tantalum oxide (Ta₂O₅) (#15), O interstitial (Oᵢ), Δμ at the growth limit of lowest defect ΔHf by ML-r2SCAN with HSE06 band edges (remark: further charges may be stable) -> formation energy with the Fermi level at midgap 2.9 eV
CuMnO₂F₂ (#65) by ML-hybrid DFT (HSE06) -> estimated band-gap energy 0.9 eV
MgGa₃Co₃Ge₂Au (#166) by ML-DFT (r2SCAN) -> formation enthalpy -0.1 eV atom⁻¹
Ag(100) contact to ML ZrSe₂ by ML-r2SCAN+rVV10 with HSE06 band edges (remark: this method failed a lab check) -> n-type barrier height 0.2 eV
a-Al₂O₃ covered by largely disordered Tl₃Ta by ML-DFT (r2SCAN) (remark: a learned potential made the glass) -> unrelaxed Wad 0.7 J m-2
amorphous Si56B44 oxynitride with 10% N by ML-DFT (r2SCAN) (remark: a learned potential made the glass) -> dielectric constant κ (static) 3.9
β-AlGaO₃/β-(Al₀.₇₅In₀.₂₅)₂O₃ heterojunction grown on β-Al₀.₂₅Ga₁.₇₅O₃(010) by an ML model of a dielectric-dependent hybrid + spin-orbit coupling (remark: this method failed a lab check) -> barrier height for holes going from β-AlGaO₃ to β-Al₁.₅In₀.₅O₃ 0.2 eV
Ru₈Rh intermetallic (#164), (011̄1)-oriented surface by ML-DFT (r2SCAN) -> surface formation energy 2.9 J m-2
P4/nmm SnO(001) on Fm-3m PbTe(100) by ML-r2SCAN+rVV10 with HSE06 band edges -> barrier height for holes going from SnO to PbTe 0.3 eV
calcium bismuth tin oxide (CaBi₂SnO₆) (#12) by ML-DFT (r2SCAN) -> mh 2.8 m_e
bilayer TaMn2Cl3 by ML-r2SCAN+rVV10 (remark: this method failed a lab check) -> work of separation W_sep 0.26 J m-2
ScRu2Al10 (Cmcm), (010) surface by ML-RPBE -> E_ads(O) from RPBE -1.8 eV